# A fitted model's guesses for known or invented materials

## Na(100) (Im3̄m)/CdF₂(110) (Fm3̄m)
ML-r2SCAN+rVV10 results
remark: this method failed a lab check
work of separation: 1.63 J/m²

## Pd₇Se₄(010) (P2₁2₁2)/WP₂(010) (Cmc2₁)
ML-r2SCAN+rVV10 results
remark: this method failed a lab check
work of separation: 1.98 J/m²

## RbSmO₂(101̄1) (R3̄m)/AlInN₂(010) (Pmc2₁) [wurtzite (10-10)]
ML-r2SCAN+rVV10 results
remark: this method failed a lab check
work of separation: 1.06 J/m²

## Pm-3m TmAu(110) on Pna21 MgGeN2(010)
ML-r2SCAN+rVV10 results
remark: this method failed a lab check
work of separation: 2.33 J/m²

## Pmc21 ScAlN2(010) [wurtzite (10-10)] on P63mc AlN(11-20)
ML-r2SCAN+rVV10 results
remark: this method failed a lab check
work of separation: 2.84 J/m²

## Rh₂O₃(100) (Pbcn)/CuAlSe₂(110) (I4̄2d)
ML-r2SCAN+rVV10 results
remark: this method failed a lab check
work of separation: 1.70 J/m²

## Fm-3m Pb(111) on R-3m Sb(0001)
ML-r2SCAN+rVV10 results
remark: this method failed a lab check
work of separation: 0.57 J/m²

## Fm-3m LaSe(100) on Pm-3m RuAl(110)
ML-r2SCAN+rVV10 results
remark: this method failed a lab check
work of separation: 2.22 J/m²

## Fm-3m Ir2P(100) on P41212 SiO2(001)
ML-r2SCAN+rVV10 results
remark: this method failed a lab check
work of separation: 2.33 J/m²

## Mg₂NF(101) (I4₁/amd)/CuInS₂(110) (I4̄2d)
ML-r2SCAN+rVV10 results
remark: this method failed a lab check
work of separation: 0.92 J/m²

## Fm-3m Cu(111) on I-42d CuAlS2(110)
ML-r2SCAN+rVV10 results
remark: this method failed a lab check
work of separation: 1.32 J/m²

## Pnma CoB(210) on Cmc21 BaZnF4(010)
ML-r2SCAN+rVV10 results
remark: this method failed a lab check
work of separation: 0.49 J/m²

## P63/m LaBr3(10-10) on Fm-3m LuS(100)
ML-r2SCAN+rVV10 results
remark: this method failed a lab check
work of separation: 0.56 J/m²

## Fm-3m Rh(111) on R-3c Ga2O3(10-11)
ML-r2SCAN+rVV10 results
remark: this method failed a lab check
work of separation: 1.86 J/m²

## Ir(100) (Fm3̄m)/PrMg₂(100) (Fd3̄m)
ML-r2SCAN+rVV10 results
remark: this method failed a lab check
work of separation: 4.33 J/m²

## MoP(101̄1) (P6̄m2)/Co₂B(211) (I4/mcm)
ML-r2SCAN+rVV10 results
remark: this method failed a lab check
work of separation: 4.23 J/m²

## Hf₃Te₂(001) (I4/mmm)/Zr₃N₄(101) (Pnma)
ML-r2SCAN+rVV10 results
remark: this method failed a lab check
work of separation: 0.63 J/m²

## Fe(100) (Im3̄m)/TaRuSb(110) (F4̄3m)
ML-r2SCAN+rVV10 results
remark: this method failed a lab check
work of separation: 3.25 J/m²

## PtSe₂(0001) (P3̄m1)/Hf₂Si(211) (I4/mcm)
ML-r2SCAN+rVV10 results
remark: this method failed a lab check
work of separation: 1.75 J/m²

## Sr₃Ti₂O₇(001) (I4/mmm)/InF₃(101̄1) (R3̄c)
ML-r2SCAN+rVV10 results
remark: this method failed a lab check
work of separation: 1.19 J/m²

## Fm-3m NaCl(100) on Ccce AuSn4(001)
ML-r2SCAN+rVV10 results
remark: this method failed a lab check
work of separation: 0.29 J/m²

## P63/mmc Nb2GaC(0001) on I4/mmm NbGa3(001)
ML-r2SCAN+rVV10 results
remark: this method failed a lab check
work of separation: 4.77 J/m²

## C2/c SrSiO3(100) on R-3c AlF3(01-12)
ML-r2SCAN+rVV10 results
remark: this method failed a lab check
work of separation: 0.96 J/m²

## K(110) (Im3̄m)/Xe(111) (Fm3̄m)
ML-r2SCAN+rVV10 results
remark: this method failed a lab check
work of separation: 0.12 J/m²

## LaAlO₃(100) (Pm3̄m)/Nb₆C₅(021) (C2/m)
ML-r2SCAN+rVV10 results
remark: this method failed a lab check
work of separation: 2.40 J/m²

## CuAlS₂(110) (I4̄2d)/Ba₂ZnN₂(110) (I4/mmm)
ML-r2SCAN+rVV10 results
remark: this method failed a lab check
work of separation: 1.20 J/m²

## Sm(0001) (P6₃/mmc)/SrAs(101̄0) (P6̄2m)
ML-r2SCAN+rVV10 results
remark: this method failed a lab check
work of separation: 1.71 J/m²

## YAlO₃(110) (Pnma)/Pd₄S(100) (P4̄2₁c)
ML-r2SCAN+rVV10 results
remark: this method failed a lab check
work of separation: 1.68 J/m²

## MoSe₂(0001) (P6₃/mmc)/Ca₄P₂O(001) (I4/mmm)
ML-r2SCAN+rVV10 results
remark: this method failed a lab check
work of separation: 0.48 J/m²

## NbPd₃(112) (I4/mmm)/CaGa₄O₇(110) (C2/c)
ML-r2SCAN+rVV10 results
remark: this method failed a lab check
work of separation: 2.18 J/m²

## Immm RbO(011) on Pm-3m LaZn(100), fit 3
ML-r2SCAN+rVV10 results
remark: this method failed a lab check
work of separation: 0.67 J/m²

## Pm-3m MgPd(111) on I-42m Cu2ZnGeSe4(101)
ML-r2SCAN+rVV10 results
remark: this method failed a lab check
work of separation: 1.72 J/m²